Surrogate-model predictions

At the ML-predicted r2SCAN+rVV10 level, P4/nmm Ta2Se(001) on Pnma Pt2Ge3(001) shows an interfacial work of separation of 0.81 J/m².
At the ML-predicted r2SCAN+rVV10 level, orthorhombic BaAg2(011)/cubic LaMg(110) shows an interfacial work of separation of 1.27 J/m².